Surrogate-model predictions

Within ML-HSE06, a nearest-neighbor pair of a magnesium atom occupying a hafnium site and bromine at an oxygen site in monoclinic HfO2 (remark: shallow levels aren't counted) is found to have a +3/+1 ionization level above the VBM of 0.72 eV.